Values estimated by a neural network for known or invented materials (not simulated directly):

MnSnSe3 in Ama2 was studied in ML-r2SCAN+rVV10, where its formation energy equals -0.56 eV per atom. Within ML-r2SCAN, NaBaGeTaO6 in F-43m is found to have an estimated band gap of 4.10 eV. MgPtAl3 in P21/m was studied in ML-r2SCAN, where its bulk modulus equals 94 GPa. Interstitial B in K4B10O15(OH)4 in C2/c was studied in ML-DD-RSH-CAM (remark: further charges may be stable), where its transition level above valence band (+1/0) equals 6.28 eV.